Task: estimate the ML-r²SCAN result for the interface between largely disordered BeIr and a-ZrO$_2$ (remark: a learned potential made the glass; this method failed a lab check).
Answer: effective workfunction Φ$_{eff}$ 4.3 eV

Q: What does ML-r²SCAN give for the interface between crystalline Ir$_3$La and a-Al$_2$O$_3$, with 2 interfacial O atoms per nm² (remark: a learned potential made the glass; this method failed a lab check)?
A: The effective workfunction Φ$_{eff}$ is 4.1 eV.

Q: What does ML-r²SCAN give for the interface between crystalline Ti$_3$NbN$_4$ and a-Al$_2$O$_3$ (remark: a learned potential made the glass; this method failed a lab check)?
A: The effective workfunction Φ$_{eff}$ is 3.4 eV.

Q: What does ML-r²SCAN give for the interface between Ca$_3$Pt and a-HfO$_2$, with 7 interfacial O atoms per nm² (remark: a learned potential made the glass; this method failed a lab check)?
A: The effective workfunction Φ$_{eff}$ is 3.5 eV.

Task: estimate the ML-r²SCAN result for the interface between largely disordered Ag$_3$Ru and a-ZrO$_2$ (remark: a learned potential made the glass; this method failed a lab check).
Answer: effective workfunction Φ$_{eff}$ 4.3 eV

Q: What does ML-r²SCAN give for the interface between AuBi and a-ZrO$_2$, with 7 interfacial O atoms per nm² (remark: a learned potential made the glass; this method failed a lab check)?
A: The effective workfunction Φ$_{eff}$ is 5.2 eV.

Q: What does ML-r²SCAN give for the interface between Ba$_3$Au and a-HfSiO$_4$ (remark: a learned potential made the glass; this method failed a lab check)?
A: The effective workfunction Φ$_{eff}$ is 3.6 eV.

Q: What does ML-r²SCAN give for the interface between crystalline Nb$_3$YC$_4$ and a-Al$_2$O$_3$, with 2 interfacial O atoms per nm² (remark: a learned potential made the glass; this method failed a lab check)?
A: The effective workfunction Φ$_{eff}$ is 3.6 eV.

Q: What does ML-r²SCAN give for the interface between crystalline MoC and a-Al$_2$O$_3$, with 4.5 interfacial O atoms per nm² (remark: a learned potential made the glass; this method failed a lab check)?
A: The effective workfunction Φ$_{eff}$ is 4.5 eV.

Q: What does ML-r²SCAN give for the interface between MoAl and a-ZrO$_2$ (remark: a learned potential made the glass; this method failed a lab check)?
A: The effective workfunction Φ$_{eff}$ is 3.8 eV.

Task: estimate the ML-r²SCAN result for the interface between largely disordered Tl$_3$Ni and a-SiO$_2$ (remark: a learned potential made the glass; this method failed a lab check).
Answer: effective workfunction Φ$_{eff}$ 3.7 eV

Task: estimate the ML-r²SCAN result for the interface between Fe$_3$Ru and a-SiO$_2$ (remark: a learned potential made the glass; this method failed a lab check).
Answer: effective workfunction Φ$_{eff}$ 4.3 eV

Q: What does ML-r²SCAN give for the interface between LaOs and a-ZrO$_2$ (remark: a learned potential made the glass; this method failed a lab check)?
A: The effective workfunction Φ$_{eff}$ is 3.5 eV.

Q: What does ML-r²SCAN give for the interface between crystalline Ca$_3$Ba and a-ZrO$_2$ (remark: a learned potential made the glass; this method failed a lab check)?
A: The effective workfunction Φ$_{eff}$ is 3.5 eV.

Q: What does ML-r²SCAN give for the interface between crystalline Mo$_3$La and a-Al$_2$O$_3$, with 2 interfacial O atoms per nm² (remark: a learned potential made the glass; this method failed a lab check)?
A: The effective workfunction Φ$_{eff}$ is 3.4 eV.

Task: estimate the ML-r²SCAN result for the interface between crystalline HfAlC$_2$ and a-HfO$_2$, with 4.5 interfacial O atoms per nm² (remark: a learned potential made the glass; this method failed a lab check).
Answer: effective workfunction Φ$_{eff}$ 3.8 eV